Rough figures, taken from calculations and perturbed at random

formula; symmetry; system; functional; remark; result
monoclinic HfO2; P21/c; Ca-on-Hf substitution next to the N_O substitutional defect; approximate HSE06; -; position of the 0/-2 level above the VBM 2.6 eV
θ-Al2O3; -; H_i [-1]; approximate r2SCAN; -; diffusion barrier (along [0 1 0]) 1.06 eV
4H-SiC; -; C_Si-H_i complex; approximate HSE06; -; complex binding energy, C_Si(0) + H_i(0) → C_Si–H_i(0) 2.61 eV
monoclinic ZrO2; -; germanium at a zirconium site paired with germanium in place of one zirconium atom; approximate HSE06; -; defect-pair binding energy for Ge_Zr(0) + Ge_Zr(+1) → Ge_Zr–Ge_Zr(+1) 0.77 eV
wurtzite GaN; -; P on N's site next to interstitial F; approximate HSE06; F_i can rearrange into a lower defect; binding energy of the -1 complex 0.07 eV